Estimates for ideal, clean interfaces

Q: What does ML-predicted r2SCAN+rVV10 give for cubic NaBr (110)/tetragonal AlGaAs2 (112) [zincblende (110)]?
A: The work of separation is 0.66 J/m².

Task: estimate the ML-predicted r2SCAN+rVV10 result for Cd (0001) on top of rhombohedral trifluoride-type AlF3 (10−10) (remark: this method failed a lab check: a work of adhesion's change between two substrates).
Answer: work of separation 0.24 J/m²

Q: What does ML-predicted r2SCAN+rVV10 give for tetragonal Ta2Si (101)/hexagonal Cd (10-10)?
A: The work of separation is 2.3 J/m².

Task: estimate the ML-predicted r2SCAN+rVV10 result for Ce(111) on Y2Si2O7(110) (thortveitite structure) (remark: this method failed a lab check: a work of adhesion's change between two substrates).
Answer: work of separation 1.33 J/m²

Q: What does ML-predicted r2SCAN+rVV10 give for W (100) [Im-3m]/cubic Rh (100)?
A: The work of separation is 5.87 J/m².

Q: What does ML-predicted r2SCAN+rVV10 give for cubic Cs (100)/cubic CoO (100) (remark: this method failed a lab check: work of separation)?
A: The work of separation is 0.4 J/m².

Q: What does ML-predicted r2SCAN+rVV10 give for tetragonal FePt (100)/tetragonal OsAl2 (110) (remark: this method failed a lab check: work of separation)?
A: The work of separation is 3.53 J/m².

Task: estimate the ML-predicted r2SCAN+rVV10 result for rhombohedral Al2O3 (01-12)/cubic Rb2PtCl6 (100).
Answer: work of separation 0.32 J/m²

Task: estimate the ML-predicted r2SCAN+rVV10 result for hexagonal Ho (0001)/monoclinic NbTe2 (20-1).
Answer: work of separation 2.08 J/m²

Task: estimate the ML-predicted r2SCAN+rVV10 result for Ru (0001) on top of bismite-type Bi2O3 (−101) (remark: this method failed a lab check: a work of adhesion's change between two substrates).
Answer: work of separation 1.4 J/m²

Task: estimate the ML-predicted r2SCAN+rVV10 result for hexagonal Re (0001)/tetragonal AlInP2 (112) [zincblende (110)] (remark: this method failed a lab check: work of separation).
Answer: work of separation 2.93 J/m²

Q: What does ML-predicted r2SCAN+rVV10 give for orthorhombic K2PtS2 (011)/tetragonal BaMoO4 (101)?
A: The work of separation is 0.5 J/m².

Q: What does ML-predicted r2SCAN+rVV10 give for orthorhombic BeAl2O4 (100)/tetragonal KAgO (110)?
A: The work of separation is 1.44 J/m².

Task: estimate the ML-predicted r2SCAN+rVV10 result for P63/mcm Zr5Al3C(0001) on R-3m Sb2Te3(0001) (remark: this method failed a lab check: work of separation).
Answer: work of separation 2.05 J/m²

Q: What does ML-predicted r2SCAN+rVV10 give for hexagonal LaGa2 (10-11)/monoclinic LaNbO4 (010) (remark: this method failed a lab check: work of separation)?
A: The work of separation is 0.77 J/m².

Task: estimate the ML-predicted r2SCAN+rVV10 result for cubic Li (110)/cubic HoRh (111).
Answer: work of separation 2.05 J/m²

Task: estimate the ML-predicted r2SCAN+rVV10 result for cubic Nb (110)/orthorhombic SrSnO3 (001) (remark: this method failed a lab check: work of separation).
Answer: work of separation 3.89 J/m²

Q: What does ML-predicted r2SCAN+rVV10 give for P4/mmm TaRu(101) on R3c BiAlO3(11-20) (remark: this method failed a lab check: work of separation)?
A: The work of separation is 3.67 J/m².

Task: estimate the ML-predicted r2SCAN+rVV10 result for orthorhombic SrNbO3 (100)/cubic Si (110) (remark: this method failed a lab check: work of separation).
Answer: work of separation 2.18 J/m²

Task: estimate the ML-predicted r2SCAN+rVV10 result for cubic Mo3Ge (100)/hexagonal VP (10-10).
Answer: work of separation 3.32 J/m²

Q: What does ML-predicted r2SCAN+rVV10 give for trigonal Ni2In3 (01-11)/hexagonal Cd (0001)?
A: The work of separation is 1.42 J/m².

Task: estimate the ML-predicted r2SCAN+rVV10 result for cubic Cs2SnCl6 (111)/trigonal BaMg2Bi2 (0001).
Answer: work of separation 0.47 J/m²

Q: What does ML-predicted r2SCAN+rVV10 give for orthorhombic Mo2C (101)/hexagonal Ti2AlC (0001)?
A: The work of separation is 4.56 J/m².

Q: What does ML-predicted r2SCAN+rVV10 give for cubic Co (110)/cubic AgSbF6 (110) (remark: this method failed a lab check: work of separation)?
A: The work of separation is 1.96 J/m².

Task: estimate the ML-predicted r2SCAN+rVV10 result for hexagonal ThNi2 (10-11)/orthorhombic ZrTe5 (010).
Answer: work of separation 1.43 J/m²

Task: estimate the ML-predicted r2SCAN+rVV10 result for Fm-3m ScS(100) on P63/mmc Mg(10-10).
Answer: work of separation 0.8 J/m²

Task: estimate the ML-predicted r2SCAN+rVV10 result for hexagonal Mo2GaC (0001)/tetragonal Pr2O2Te (101) (remark: this method failed a lab check: work of separation).
Answer: work of separation 1.73 J/m²

Q: What does ML-predicted r2SCAN+rVV10 give for rhombohedral Sb2TeSe2 (0001)/cubic PbS (100)?
A: The work of separation is 0.32 J/m².

Q: What does ML-predicted r2SCAN+rVV10 give for P4/mmm FePd(101) on P63/mcm Zr5Al3C(0001)?
A: The work of separation is 3.53 J/m².

Q: What does ML-predicted r2SCAN+rVV10 give for tetragonal Nb3Si2 (100)/hexagonal PtSn (10-10)?
A: The work of separation is 2.67 J/m².

Task: estimate the ML-predicted r2SCAN+rVV10 result for R-3c Zr3O(10-11) on P63/mmc Ti(10-10).
Answer: work of separation 3.69 J/m²

Task: estimate the ML-predicted r2SCAN+rVV10 result for I4/mmm In(101) on P4/mbm V3B2(201).
Answer: work of separation 2.37 J/m²